# Predictions of a model fitted to DFT for possibly hypothetical materials

| Crystal | Space group | Functional | Real part of the relative permittivity at 633 nm |
|---|---|---|---|
| CaNi2N2 | #139 | ML-DFT (r2SCAN) | -0.9 |
| Mg3Ti2Zn4 | #12 | ML-DFT (r2SCAN) | -1.4 |
| Ni4PdIn | #74 | ML-DFT (r2SCAN) | -9.6 |
| HfAg4 | I4/m | ML-DFT (r2SCAN) | -2.5 |
| Ni3RuGe2 | Pmc21 | ML-DFT (r2SCAN) | 0.9 |
| NiPd5 | #189 | ML-DFT (r2SCAN) | -14.2 |
| CuSb2Se | P21/c | ML-DFT (r2SCAN) | 7.0 |
| SrRu3In9 | C2/m | ML-DFT (r2SCAN) | 3.5 |
| SePtZn6 | #69 | ML-DFT (r2SCAN) | -9.0 |
| Pb5Hg4Se | Immm | ML-DFT (r2SCAN) | -2.4 |
| Ca3AuSi3 | #12 | ML-DFT (r2SCAN) | 10.4 |
| Cu3Ta4O12 | #204 | ML-r²SCAN+U | 6.6 |
| V3Ni20C6 | Fm-3m | ML-DFT (r2SCAN) | -1.8 |
| Nb3Ga2C | #213 | ML-DFT (r2SCAN) | 5.2 |
| YGe4Zn | #12 | ML-DFT (r2SCAN) | 4.1 |
| Ba2Ag4SnBi3 | #115 | ML-r²SCAN+rVV10 | 5.9 |